Estimates for ideal, clean interfaces

cubic Laves phase NdPt₂(110) on top of hexagonal LaGa₂(0001) by ML-predicted r2SCAN+rVV10 => ideal work of separation 3.08 J m⁻²
cubic Co₂MnGa(111) on top of cubic AlAs(111)A by ML-predicted r2SCAN+rVV10 (remark: this method failed a lab check: work of separation) => ideal work of separation 2.84 J m⁻²
AgMg(110) on GaPO4(01−12) (berlinite structure) by ML-predicted r2SCAN+rVV10 (remark: this method failed a lab check: a work of adhesion's change between two substrates) => ideal work of separation 1.35 J m⁻²
cubic LuRh₂(110) on top of D88 Ti₅Si₃(101̄1) by ML-predicted r2SCAN+rVV10 => ideal work of separation 4.62 J m⁻²
Al₃Sc(111)–C(110) (diamond type) interface by ML-predicted r2SCAN+rVV10 (remark: this method failed its lab check) => ideal work of separation 4.01 J m⁻²
orthorhombic GeAsSe(001) on top of orthorhombic ZnSiN₂(010) by ML-predicted r2SCAN+rVV10 => ideal work of separation 0.65 J m⁻²
C2/m TaAs2(20-1) on P42/mnm RuIn3(001) by ML-predicted r2SCAN+rVV10 (remark: this method failed a lab check: work of separation) => ideal work of separation 1.47 J m⁻²
P63/mmc Co(10-10) on P-3m1 HfTe2(0001) by ML-predicted r2SCAN+rVV10 => ideal work of separation 1.01 J m⁻²
Fe(110)–Ga-terminated 211 MAX-type Ti₂GaC(0001) interface by ML-predicted r2SCAN+rVV10 (remark: this method has passed no lab check, and failed one on pairs that react) => ideal work of separation 3.97 J m⁻²
F-43m BeSe(100) on R-3m CdCN2(01-12) by ML-predicted r2SCAN+rVV10 => ideal work of separation 1.02 J m⁻²
Pm-3m LuMg(110) on Pnma MoGe2(001) by ML-predicted r2SCAN+rVV10 => ideal work of separation 3.18 J m⁻²
fcc Au(100) on top of hexagonal AlB₂(101̄2) by ML-predicted r2SCAN+rVV10 => ideal work of separation 2.74 J m⁻²